Machine-learning estimates, not calculations

baddeleyite (ZrO2), Fe occupying one Zr site next to the N_O substitutional defect by surrogate HSE06 -> association energy for Fe_Zr(-2) + N_O(-1) → Fe_Zr–N_O(-3) -0.53 eV
α-quartz SiO2, nearest-neighbor pair of a Cu atom at an interstitial site and Ge substituting for Si by surrogate HSE06 -> association energy for Ge_Si(0) + Cu_i(+1) → Ge_Si–Cu_i(+1) 0.1 eV